Task: estimate the ML-r2SCAN+rVV10 result for Gd2Sc2Se (R-3m).
Answer: real part of the dielectric function at 633 nm 0.2

Q: What does ML-DFT (r2SCAN) give for Al5AuRu4 (P4/mmm)?
A: The real part of the dielectric function at 633 nm is 0.7.

Task: estimate the ML-DFT (r2SCAN) result for ordered BaMg0.875Zn0.125 (C2/m).
Answer: real part of the dielectric function at 633 nm -3.4

Q: What does ML-DFT (r2SCAN) give for BaGa2Ni2 (C2/m)?
A: The real part of the dielectric function at 633 nm is -5.0.

Q: What does ML-DFT (r2SCAN) give for CdRhY4 (F-43m)?
A: The real part of the dielectric function at 633 nm is 1.8.

Q: What does ML-DFT (r2SCAN) give for Al25CrLa10Rh2 (P41)?
A: The real part of the dielectric function at 633 nm is -1.2.

Q: What does ML-r2SCAN+rVV10 give for Ni2Se2Ta (Pnma)?
A: The real part of the dielectric function at 633 nm is 9.1.

Task: estimate the ML-DFT (r2SCAN) result for Ge6MoNb (P4/mmm).
Answer: real part of the dielectric function at 633 nm 19.0

Task: estimate the ML-DFT (r2SCAN) result for As3Fe4Zr (Pnma).
Answer: real part of the dielectric function at 633 nm 2.1

Task: estimate the ML-DFT (r2SCAN) result for In5Sc (Cmmm).
Answer: real part of the dielectric function at 633 nm -24.4

Task: estimate the ML-DFT (r2SCAN) result for B2C5Hf2W (P4/mbm).
Answer: real part of the dielectric function at 633 nm 3.1

Q: What does ML-DFT (r2SCAN) give for Sr3Rh2Al4 (C2/m)?
A: The real part of the dielectric function at 633 nm is -3.9.

Task: estimate the ML-DFT (r2SCAN) result for Sc2NbFe3C4 (C2/m).
Answer: real part of the dielectric function at 633 nm 3.2

Q: What does ML-DFT (r2SCAN) give for AuGe4Ni3Y2 (P-4m2)?
A: The real part of the dielectric function at 633 nm is -0.9.

Task: estimate the ML-DFT (r2SCAN) result for CaCu6In6 (P4/mbm).
Answer: real part of the dielectric function at 633 nm -15.4

Task: estimate the ML-DFT (r2SCAN) result for Au2Sr8Zn (C2/m).
Answer: real part of the dielectric function at 633 nm -8.2

Q: What does ML-DFT (r2SCAN) give for CeSc3Ti2 (Cmmm)?
A: The real part of the dielectric function at 633 nm is -2.8.

Q: What does ML-DFT (r2SCAN) give for GaRh2Sc2 (C2/c)?
A: The real part of the dielectric function at 633 nm is 1.8.

Q: What does ML-r2SCAN+U give for Mg6NbO8W (P4/mmm)?
A: The real part of the dielectric function at 633 nm is 2.1.

Q: What does ML-DFT (r2SCAN) give for InPrRh (C2/m)?
A: The real part of the dielectric function at 633 nm is 1.5.

Q: What does ML-DFT (r2SCAN) give for ZrNiRhPt (Pmmm)?
A: The real part of the dielectric function at 633 nm is 21.3.

Q: What does ML-DFT (r2SCAN) give for As3Pt5Se6 (I4/m)?
A: The real part of the dielectric function at 633 nm is 13.8.

Q: What does ML-DFT (r2SCAN) give for Mg2Rh5Au (Pbam)?
A: The real part of the dielectric function at 633 nm is -18.5.

Task: estimate the ML-DFT (r2SCAN) result for AlGa9Ni2Sc9 (C2/m).
Answer: real part of the dielectric function at 633 nm 0.4